- junction between PbTiO3 and Ba0.5Pb0.5HfO3 grown on Sr0.5Pb0.5SnO3(001): an ML model of a dielectric-dependent hybrid with spin–orbit coupling (remark: this method failed a lab check) CBO (second layer − the first layer) 1.4 eV
- junction between β-In0.25Ga1.75O3 and β-AlIn0.25Ga0.75O3 grown on β-Al0.25In0.25Ga1.5O3(010): an ML model of a dielectric-dependent hybrid with spin–orbit coupling (remark: this method failed a lab check) CBO (second layer − the first layer) 0.8 eV
- junction between β-AlIn0.25Ga0.75O3 and β-Al1.25In0.25Ga0.5O3 grown on β-Al1.5Ga0.5O3(−201): an ML model of a dielectric-dependent hybrid with spin–orbit coupling (remark: this method failed a lab check) CBO (second layer − the first layer) 0.2 eV
- junction between SrZrO3 and KNbO3 grown on Ba0.5Ca0.5Hf0.25Sn0.75O3(001): an ML model of a dielectric-dependent hybrid with spin–orbit coupling (remark: this method failed a lab check) CBO (second layer − the first layer) -2.5 eV
- junction between PbZrO3 and PbSnO3 grown on NdScO3(001): an ML model of a dielectric-dependent hybrid with spin–orbit coupling (remark: this method failed a lab check) CBO (second layer − the first layer) -0.6 eV
- junction between Ba0.5Pb0.5Hf0.25Ti0.75O3 and Sr0.5Pb0.5SnO3 grown on BiSc0.75In0.25O3(001): an ML model of a dielectric-dependent hybrid with spin–orbit coupling (remark: this method failed a lab check) CBO (second layer − the first layer) 0.4 eV
- Ba0.5Pb0.5HfO3/Sr0.5Pb0.5SnO3 on LaScO3(001): an ML model of a dielectric-dependent hybrid with spin–orbit coupling (remark: this method failed a lab check) CBO (second layer − the first layer) -1.0 eV
- junction between β-AlIn0.25Ga0.75O3 and β-Ga2O3 grown on β-Al0.75Ga1.25O3(001): an ML model of a dielectric-dependent hybrid with spin–orbit coupling (remark: this method failed a lab check) CBO (second layer − the first layer) -0.5 eV
- Ba0.5Sr0.5Hf0.75Ti0.25O3/K0.5Ag0.5NbO3 on K0.5Ag0.5NbO3(001): an ML model of a dielectric-dependent hybrid with spin–orbit coupling (remark: this method failed a lab check) CBO (second layer − the first layer) -1.4 eV
- junction between SrSnO3 and KSbO3 grown on Sr0.5Pb0.5HfO3(001): an ML model of a dielectric-dependent hybrid with spin–orbit coupling (remark: this method failed a lab check) CBO (second layer − the first layer) -2.5 eV
- junction between PbHfO3 and KNbO3 grown on Ba0.5Sr0.5Sn0.25Ge0.75O3(001): an ML model of a dielectric-dependent hybrid with spin–orbit coupling (remark: this method failed a lab check) CBO (second layer − the first layer) -1.1 eV
- junction between β-Al1.5In0.25Ga0.25O3 and β-Al0.25In0.25Ga1.5O3 grown on β-In0.5Ga1.5O3(001): an ML model of a dielectric-dependent hybrid with spin–orbit coupling (remark: this method failed a lab check) CBO (second layer − the first layer) -0.8 eV